# Surrogate-model predictions for possibly hypothetical materials

single-layer PbI2/PtTe by ML-r2SCAN+rVV10 with HSE06 band edges (remark: this method failed a lab check) → electron barrier 0.56 eV